body-centered cubic W, Hf in dilute solid solution
functional: ML-r2SCAN
heat of solution from its element: -0.2 eV

β-Al0.25In0.25Ga1.5O3/β-Al0.75In0.5Ga0.75O3 interface grown on β-AlGaO3(−201)
functional: an ML model of a dielectric-dependent hybrid+SOC
remark: this method failed a lab check
electron barrier from the first layer into the second: 0.0 eV

GePt4Sn3Sr2(001) (space group P-4m2)
functional: ML-PBEsol
work function: 3.1 eV

Al0.66Si0.34O0.979N0.461 glass
functional: ML-r2SCAN+rVV10
remark: a learned potential made the glass
formation energy: -2.5 eV/atom

Ag3Mn5O28SiW6 (space group I222), T = 300 K
functional: ML-r2SCAN
isotopically pure lattice thermal conductivity: 1.2 W/(m K)

41.8Ta2O5–42.6SiO2–15.6TiO2 glass (mol%)
functional: ML-r2SCAN
remark: a learned potential made the glass
static dielectric constant: 13

Co2Si(101) contact on PdSe(100)
functional: ML-r2SCAN+rVV10 with HSE06 band edges
remark: this method failed a lab check
electron barrier: 0.1 eV

KN3Y (space group P1)
functional: ML-HSE06
remark: without LO-TO splitting
highest zone-center phonon: 1749 cm-1

CaO5SnTi (space group C2/c)
functional: ML-HSE06
electronic permittivity: 3.9

Ca2S4Sn (space group Fddd), S monovacancy
functional: ML-HSE06
remark: further charges may be stable
transition level above valence band (+1/0): 1.1 eV

ZnH6C5O4 (space group P2/c)
functional: ML-HSE06
predicted band gap: 6.4 eV

Br7F9Pt4 (space group Pm)
functional: ML-r2SCAN
static dielectric constant: 7

NaOCN (space group Pnma), (011) surface
functional: ML-r2SCAN
ionization potential: 6.1 eV

α-In2Se3 monolayer (tetrahedral In down) in contact with Rh(111)
functional: ML-r2SCAN+rVV10
unrelaxed work of separation: 1.2 J/m²

C10H8Hg2N6S4(110) (space group C2/c), from the bulk band edges
functional: ML-HSE06
ionization potential: 7.0 eV

CsRb2NpO5 (space group P21)
functional: ML-r2SCAN
hole mass: 6 m_e